Machine-learning estimates for materials that may not exist (not calculations)

According to ML-r2SCAN+rVV10 with HSE06 band edges, TiN(001) on CaSnO3(001) (orthorhombic perovskite structure) has an electron barrier of 0.24 eV.